Surrogate-model predictions

compound	method	remark	separation work [J/m²]
orthorhombic CaTi2O4(001)/cubic OsSi(100)	ML-estimated r²SCAN+rVV10	this method failed a lab check: work of separation	2.39
orthorhombic W2C(101)/tetragonal CuBSe2(101)	ML-estimated r²SCAN+rVV10	this method failed a lab check: work of separation	2.6
monoclinic Pt6Si5(001)/cubic LiCl(100)	ML-estimated r²SCAN+rVV10	this method failed a lab check: work of separation	0.37
hexagonal HfB2(11-20)/AlB2-type YSi2(10-10)	ML-estimated r²SCAN+rVV10	-	2.86
hexagonal Nb2GaC(0001)/tetragonal Pt3Ge(101)	ML-estimated r²SCAN+rVV10	-	5.06
P63/mmc V2AlC(0001) on P-6m2 WN(0001)	ML-estimated r²SCAN+rVV10	-	7.36
TiO2(101) (P4_2/mnm)/cubic Na2S(111)	ML-estimated r²SCAN+rVV10	-	0.44
L12 ScRh3(111)/D03 LaMg3(111)	ML-estimated r²SCAN+rVV10	-	3.43
cubic RuAl(100)/hexagonal Re(10-10)	ML-estimated r²SCAN+rVV10	-	5.62
cubic LaMg(110)/CsCl-type PrHg(110)	ML-estimated r²SCAN+rVV10	-	1.89
trigonal Si3N4(10-10)/monoclinic Ga2Se3(010)	ML-estimated r²SCAN+rVV10	-	1.62
pyrite-type PdAs2(100)/cubic BaZrO3(110)	ML-estimated r²SCAN+rVV10	this method failed a lab check: work of separation	0.94